Estimates, from a fitted model

For each compound: ML-estimated band gap [electronvolts]; ML-estimated thermal conductivity κ [W/m·K]; ML-estimated Young's modulus [gigapascals]
Rb4MnSn3I12 1.68 0.34 19
Cl0.96I0.04 2.83 1.0 10
Ag3Te1.2Se0.8Au 0.54 0.24 34
KNdGeS4 3.16 1.2 37
Tl0.99Ag0.01V5Se8 0.23 1.6 80
ZrO3 4.65 6.9 180
Ba2GaTaO6 4.32 4.1 230
Sr3Y2O6 5.32 2.2 140
SrLiB3Se6 2.73 1.3 29
SbZnPS 1.06 3.2 71
Tl3Bi1.2Sb0.8Cl9 2.74 0.29 23
Lu0.15Tm0.85VO4 3.69 6.5 150
LiLaSiSe4 2.77 1.0 48
Rb2TiTeO6 3.08 2.5 140
Ba2Na2Sm2Tm2Te9 1.58 0.78 48
Ga3Te3As 1.00 2.0 57
K2Pt0.95Sn0.05Cl6 (Fm-3m) 2.22 0.9 20
Ag2HgSi0.99As0.01Te4 0.90 0.47 35
CsSmZnS3 3.23 1.1 47
La4.25Ce0.75Cu6.33S7O4 1.69 1.3 100
Cs0.75Li0.25Br 6.78 0.53 20
NaH3Se1.92Te0.08O6 4.67 1.2 40
Zn0.05Mg0.95Te (P63mc, no. 186) 3.38 4.2 34
Pb3Ta6Si3.84Ge0.16O23 (P-62m, no. 189) 3.58 1.9 160
Rb2Mo3N8 1.68 5.2 58
Tl0.3Cs1.7NaLaBr6 4.52 0.36 19
Y0.9985Ce0.0015AlO3 7.59 8 300
Cs3Cu2Cl7 2.08 0.63 16
ZnIn0.2Al1.8Se4 (I-4) 3.14 2.5 65
ScIO 3.38 4.0 60
Ba2AgGe3 0.33 1.1 71
Zn0.7Mn0.3Te 2.14 3.4 50